Machine-learning estimates, not calculations

crystal; theory; remark; interface separation energy [J/m2]
trigonal La2O3(01-11) with a tetragonal Sn(101) overlayer; estimated r2SCAN+rVV10; this method failed a lab check: work of separation; 0.7
SiO2(001) [I-42d] with an orthorhombic MoP2(010) overlayer; estimated r2SCAN+rVV10; this method failed a lab check: work of separation; 1.4
P63/mmc Co(10-10) on Pm-3m TmIn3(100); estimated r2SCAN+rVV10; -; 2.7
cubic LaSn3(100) with a tetragonal Sn(101) overlayer; estimated r2SCAN+rVV10; -; 1.3